Estimated by a model fitted to DFT

Q: What does surrogate r²SCAN+rVV10 give for TmAu (100) [Pm-3m] on a K3As (0001) [P6_3/mmc] substrate (remark: this method failed a lab check: work of separation)?
A: The work of separation is 0.94 J/m².

Task: estimate the surrogate r²SCAN+rVV10 result for TiRe (111) [Pm-3m] on a ScPd3 (110) [Pm-3m] substrate.
Answer: work of separation 4.48 J/m²

Q: What does surrogate r²SCAN+rVV10 give for Mo3Ge (111) [Pm-3n] on a Rb2SnCl6 (111) [Fm-3m] substrate (remark: this method failed a lab check: work of separation)?
A: The work of separation is 1.68 J/m².

Q: What does surrogate r²SCAN+rVV10 give for Pd (111) [Fm-3m] on a Fe2O3 (0001) [R-3c] substrate (remark: this method failed a lab check: work of separation)?
A: The work of separation is 2.08 J/m².